Compound	Method	Remark	Ec − EF at the interface [eV]
single-layer PtS2/Cr(100)	ML-r²SCAN+rVV10 with HSE06 band edges	this method failed a lab check	1.9
single-layer SnSe2/TiN(100)	ML-r²SCAN+rVV10 with HSE06 band edges	this method failed a lab check	0.0
single-layer SnSe/NiSi2(111)	ML-r²SCAN+rVV10 with HSE06 band edges	this method failed a lab check	0.8
single-layer WSi2N4/Mg(10-10)	ML-r²SCAN+rVV10 with HSE06 band edges	this method failed a lab check	0.4
single-layer MoS2/Ti2CCl2	ML-r²SCAN+rVV10 with HSE06 band edges	this method failed a lab check	0.6
single-layer GaTe/Sb(01-12)	ML-r²SCAN+rVV10 with HSE06 band edges	this method failed a lab check	0.6
monolayer GaTe on Sb(0001)	ML-r²SCAN+rVV10 with HSE06 band edges	this method failed a lab check	0.5
single-layer SnS2/Cr(110)	ML-r²SCAN+rVV10 with HSE06 band edges	this method failed a lab check	1.0
single-layer GaTe/Bi(01-12)	ML-r²SCAN+rVV10 with HSE06 band edges	this method failed a lab check	0.6
single-layer WSSe (Se side down)/Au(111)	ML-r²SCAN+rVV10 with HSE06 band edges	this method failed a lab check	1.2
monolayer PbI2 on RhTe2	ML-r²SCAN+rVV10 with HSE06 band edges	this method failed a lab check	0.8
single-layer WS2/Ag(110)	ML-r²SCAN+rVV10 with HSE06 band edges	this method failed a lab check	0.4